Estimated by a model fitted to DFT

Pt$_{3}$Sn(111) on an orthorhombic perovskite-type CaSnO$_{3}$(001) substrate by ML-predicted r2SCAN+rVV10 (remark: this method failed a lab check: a work of adhesion's change between two substrates) -> separation work 1.38 J/m2
film of pyrite-type CuS$_{2}$(100) on cubic NbO(100) by ML-predicted r2SCAN+rVV10 -> ideal work of separation (W$_{sep}$) 3.85 J/m2
P63/mmc V2GaC(10-10) on I4/mcm Hf2Si(101) by ML-predicted r2SCAN+rVV10 -> ideal work of separation (W$_{sep}$) 2.41 J/m2
P4/mbm Nb3B2(110) on I4/mcm Zr2Si(101) by ML-predicted r2SCAN+rVV10 -> ideal work of separation (W$_{sep}$) 4.47 J/m2
Pmn21 Cu2MgSiSe4(010) on Pmn21 Ag3AsS4(010) by ML-predicted r2SCAN+rVV10 -> ideal work of separation (W$_{sep}$) 0.7 J/m2
film of hexagonal CrSb(0001) on tetragonal Mo$_{2}$B(101) by ML-predicted r2SCAN+rVV10 -> ideal work of separation (W$_{sep}$) 3.56 J/m2
film of half-Heusler LiZnN(110) on monoclinic TiS$_{3}$(10$\bar{1}$) by ML-predicted r2SCAN+rVV10 -> ideal work of separation (W$_{sep}$) 1.43 J/m2
I41/amd Sn(100) on C2/m As2Te3(201) by ML-predicted r2SCAN+rVV10 (remark: this method failed a lab check: work of separation) -> ideal work of separation (W$_{sep}$) 0.4 J/m2
P4mm BaTiO3(100) on P21/m HfSe3(001) by ML-predicted r2SCAN+rVV10 -> ideal work of separation (W$_{sep}$) 0.48 J/m2
film of tetragonal YB$_{4}$(001) on C15 ScNi$_{2}$(100) by ML-predicted r2SCAN+rVV10 -> ideal work of separation (W$_{sep}$) 5.32 J/m2
Cmcm ZrTe5(010) on F-43m GaAs(111)A by ML-predicted r2SCAN+rVV10 (remark: this method failed a lab check: work of separation) -> ideal work of separation (W$_{sep}$) 0.5 J/m2
Fd-3m SrPd2(111) on Fm-3m Pd(100) by ML-predicted r2SCAN+rVV10 -> ideal work of separation (W$_{sep}$) 2.59 J/m2